Estimated by a model fitted to DFT

With surrogate HSE06, we obtain for a complex of La replacing a C atom and a Cu atom at an interstitial site in 4H-SiC a binding energy (positive if they attract) (La_C(+3) + Cu_i(+1) → La_C–Cu_i(+4)) of -0.31 eV.